Surrogate-model predictions

compound; theory; remark; result
SrPd5(10-10)/MnF2(110); surrogate r2SCAN+rVV10; this method failed a lab check: work of separation; work of separation (WoS) 1.1 J m⁻²
V6C5(0001)/PbSe(111); surrogate r2SCAN+rVV10; this method failed a lab check: work of separation; work of separation (WoS) 1 J m⁻²
Li3Sb(110)/Sr2ZnN2(001); surrogate r2SCAN+rVV10; -; work of separation (WoS) 0.7 J m⁻²
Zn(0001)/GeSb2Te4(0001); surrogate r2SCAN+rVV10; this method failed a lab check: work of separation; work of separation (WoS) 0.5 J m⁻²
rhombohedral LaAlO3(11-20)/RbHoO2(10-14); surrogate r2SCAN+rVV10; -; work of separation (WoS) 1.1 J m⁻²
Zn(0001)/NiS(02-21); surrogate r2SCAN+rVV10; -; work of separation (WoS) 1.2 J m⁻²
LiTl(100)/Hf2S(10-12); surrogate r2SCAN+rVV10; -; work of separation (WoS) 2.4 J m⁻²
TmAu(110)/Fe(111); surrogate r2SCAN+rVV10; -; work of separation (WoS) 3.2 J m⁻²
Mo5Si3(110)/InGaAs2(100) [zincblende (110)]; surrogate r2SCAN+rVV10; this method failed a lab check: work of separation; work of separation (WoS) 2.4 J m⁻²
Pd2Ge(10-10)/Ni3B(001); surrogate r2SCAN+rVV10; -; work of separation (WoS) 3.7 J m⁻²
Ir3Si(001)/Na2HgO2(001); surrogate r2SCAN+rVV10; this method failed a lab check: work of separation; work of separation (WoS) 0.7 J m⁻²
Ni(111)/RbH(100); surrogate r2SCAN+rVV10; this method failed a lab check: work of separation; work of separation (WoS) 1.3 J m⁻²
I-42d AgGaS2(101) on I4/mmm Ba3In2O6(001); surrogate r2SCAN+rVV10; -; work of separation (WoS) 0.8 J m⁻²
Zr(0001)/Co2FeAl(110); surrogate r2SCAN+rVV10; -; work of separation (WoS) 4.2 J m⁻²
Ti2InN(0001)/Ta2O5(100); surrogate r2SCAN+rVV10; this method failed a lab check: work of separation; work of separation (WoS) 3.1 J m⁻²
Pm-3m Ca3PN(100) on Pm-3m CsBr(110); surrogate r2SCAN+rVV10; -; work of separation (WoS) 0.4 J m⁻²
Fd-3m PrPt2(111) on P63mc BeO(0001)A; surrogate r2SCAN+rVV10; this method failed a lab check: work of separation; work of separation (WoS) 2.4 J m⁻²
MgGeO3(110)/LiF(100); surrogate r2SCAN+rVV10; -; work of separation (WoS) 0.5 J m⁻²
ZrRu(110)/Pt(100); surrogate r2SCAN+rVV10; -; work of separation (WoS) 5.6 J m⁻²
Pnma Cr3C2(001) on R-3c LaAlO3(01-12); surrogate r2SCAN+rVV10; this method failed a lab check: work of separation; work of separation (WoS) 1.9 J m⁻²
Ta2B(001)/Re(0001); surrogate r2SCAN+rVV10; -; work of separation (WoS) 5.6 J m⁻²
Cr(110) on BeO(11−20) (wurtzite structure); surrogate r2SCAN+rVV10; this method failed a lab check: a work of adhesion's change between two substrates; interfacial cleavage energy 1.2 J m⁻²
PdGa(100)/CaO(100); surrogate r2SCAN+rVV10; this method failed a lab check: work of separation; work of separation (WoS) 1.2 J m⁻²
R-3m ScAlCO(01-12) on C2/m HgCdO2(11-1); surrogate r2SCAN+rVV10; -; work of separation (WoS) 1.7 J m⁻²
P63/mmc Ti2GaN(0001) on Immm LiC(101); surrogate r2SCAN+rVV10; this method failed a lab check: work of separation; work of separation (WoS) 3.2 J m⁻²
Zr3Te(100)/Si(110); surrogate r2SCAN+rVV10; this method failed a lab check: work of separation; work of separation (WoS) 3.1 J m⁻²
SrHg(110)/Cu2S(100); surrogate r2SCAN+rVV10; this method failed a lab check: work of separation; work of separation (WoS) 1.9 J m⁻²
P42/n Hf3Ge(110) on Pm-3m TaIr3(110); surrogate r2SCAN+rVV10; -; work of separation (WoS) 6.4 J m⁻²
F-43m InAs(110) on I-42d CdSnAs2(110); surrogate r2SCAN+rVV10; -; work of separation (WoS) 1.3 J m⁻²
HfN(100)/TiRe(110); surrogate r2SCAN+rVV10; -; work of separation (WoS) 3.7 J m⁻²
YbSi2(11-21)/SiS2(010); surrogate r2SCAN+rVV10; this method failed a lab check: work of separation; work of separation (WoS) 0.5 J m⁻²
Pb(110)/Ag2BaSnS4(001); surrogate r2SCAN+rVV10; this method failed a lab check: work of separation; work of separation (WoS) 0.5 J m⁻²